Q: What does ML-r2SCAN with HSE06 band edges give for Mo2B on AlGaN2(10-10) (remark: this method failed a lab check)?
A: The Schottky barrier to the conduction band is 1.7 eV.

Q: What does ML-r2SCAN+rVV10 give for amorphous Ge-Te-Se (23 at.% Te and 18 at.% Se, balance Ge) (remark: a learned potential made the glass)?
A: The Young modulus is 38 GPa.

Task: estimate the ML-r2SCAN result for MgO4Te [C2/c].
Answer: mh* 3 m0

Q: What does ML-r2SCAN give for SrCa3Mg2Sb4 (strontium calcium magnesium antimonide) [P1]?
A: The κL (avg., isotopically pure, 300 K, r2SCAN-BTE) is 1.4 W/m-K.

Q: What does ML-r2SCAN+rVV10 with HSE06 band edges give for R-3m Y2C(0001) on Fd-3m C(111), fit 3 (remark: this method failed a lab check)?
A: The Schottky barrier to the conduction band is 4.2 eV.

Task: estimate the ML-HSE06 result for O12PbPd4Pt2Sn2 [I4/mmm].
Answer: estimated energy gap 0.5 eV

Task: estimate the ML-r2SCAN+rVV10 with HSE06 band edges result for V (110) on a corundum-structured Ga2O3 (11−20) substrate.
Answer: Schottky barrier to the conduction band 0.2 eV

Task: estimate the ML-r2SCAN+rVV10 with HSE06 band edges result for the MgGeP2 (001) [I-42d]/Ga2O3 (100) [C2/m] heterojunction.
Answer: hole barrier from MgGeP2 into Ga2O3 2.9 eV

Task: estimate the ML-r2SCAN+rVV10 result for WSi2 (001) [I4/mmm]/GdTaO4 (001) [P2/c] (remark: this method failed a lab check).
Answer: separation work 1.6 J m⁻²

Task: estimate the ML-r2SCAN with HSE06 band edges result for B at an interstitial site (B_{i}) in intermetallic TiRuBeSn [F-43m] (growth conditions most conducive to defect formation) (remark: further charges may be stable).
Answer: defect formation enthalpy with the Fermi energy at midgap 3.1 eV

Task: estimate the ML-r2SCAN result for the (Ag_In + In_Ag) defect complex in intermetallic AgIn [Pm-3m] (charge: 0).
Answer: total energy change on exchanging the positions of two nearby atoms 0.4 eV

Task: estimate the ML-r2SCAN+rVV10 result for amorphous Hf49La31Ta10Al10 oxide (remark: a learned potential made the glass).
Answer: formation energy E_f -3.7 eV per atom

Task: estimate the ML-r2SCAN+rVV10 result for amorphous Ge60Zn21As12W7 oxide (remark: a learned potential made the glass).
Answer: material density 4.4 g/cm^3

Q: What does ML-r2SCAN give for Fe14CoGe [Cmmm]?
A: The intraband plasma frequency is 4.6 eV.

Task: estimate the ML-r2SCAN+rVV10 result for lutetium digermanate [Fd-3m].
Answer: modulus of rigidity 134 GPa

Task: estimate the ML-r2SCAN+rVV10 result for Li2Al6H4O8S2·2H2O [P-1] (remark: without LO-TO splitting).
Answer: highest-frequency Γ mode without LO–TO splitting 3271 1/cm